Approximate values from a learned model for materials that may not exist

ML-r2SCAN predicts that the (010) surface of SrCoCd2 (Cmcm) has a workfunction of 2.41 eV.